Output of a DFT surrogate for materials that may not exist:

At the ML-r2SCAN meta-GGA level, La-Al-Si-O glass (cation ratio La:Al:Si = 45:42:13) (remark: a learned potential made the glass) shows a ΔE_form of -3.39 eV atom⁻¹.
At the ML-r²SCAN+rVV10 with HSE06 band edges level, the R3m InGaZnO₄(112̄0)/Fm3̄m CeO₂(110) heterojunction shows a valence-band offset (film minus the substrate) of 0.42 eV.
At the ML-r²SCAN on a learned potential's paths level, S migration by the vacancy mechanism in V16S7 (I-43m) (path: the easiest) shows an E_mig of 2.11 eV.
According to ML-r2SCAN meta-GGA, Dy₃MnNb₆Si₂ (P3̄m1) (remark: without LO-TO splitting) has a highest optical phonon frequency at Γ of 303 cm-1.
According to ML-r2SCAN meta-GGA, the (100) surface of Ga2AlAs3 (Cmc21) has an ionisation energy of 5.45 eV.
At the ML-r2SCAN meta-GGA level, CaCd₇O₈ (P1̄) (remark: without LO-TO splitting) shows a highest optical phonon frequency at Γ of 488 cm-1.
At the ML-r2SCAN meta-GGA level, Si₃₀.₉B₈.₇O₃₁.₄N₂₉ glass (remark: a learned potential made the glass) shows a static k value of 5.53.
At the ML-r2SCAN meta-GGA level, PaTcGe (P6̄2m) shows a bulk modulus B0 of 169 GPa.